Estimated by a model fitted to DFT

| crystal | functional | remark | separation work [J/m2] |
|---|---|---|---|
| D03 Fe3Si(111) on cubic FeCo(110) | ML-estimated r2SCAN+rVV10 | - | 4.17 |
| orthorhombic BiTaO4(010) on orthorhombic FeP2(001) | ML-estimated r2SCAN+rVV10 | - | 1.75 |
| P6222 NbGe2(10-11) on I4/mmm Ba2ZnN2(101) | ML-estimated r2SCAN+rVV10 | this method failed a lab check: work of separation | 0.89 |
| P6/mmm ZrB2(10-11) on P4/mbm Nb3Si2(111) | ML-estimated r2SCAN+rVV10 | - | 3.81 |
| cubic CsHgF3(100) on bixbyite Lu2O3(100) | ML-estimated r2SCAN+rVV10 | - | 2.28 |
| cubic FeCo(110) on rhombohedral HgIn(11-20) | ML-estimated r2SCAN+rVV10 | - | 2.31 |
| fcc Cu(111) on tetragonal Zr2Ni(110) | ML-estimated r2SCAN+rVV10 | - | 3.46 |
| P4/nmm TaMoN(001) on R-3m MoB2(10-14) | ML-estimated r2SCAN+rVV10 | - | 2.45 |
| P6/mmm ThNi2(0001) on P42/mnm Ti2N(110) | ML-estimated r2SCAN+rVV10 | - | 4.91 |
| Fm-3m Au(111) on Pm-3m CoAl(110) | ML-estimated r2SCAN+rVV10 | - | 2.89 |
| Fd-3m C(100) on Cmc21 Si2N2O(110) | ML-estimated r2SCAN+rVV10 | - | 2.82 |
| bcc Cr(110) on cubic LaS(100) | ML-estimated r2SCAN+rVV10 | - | 1.81 |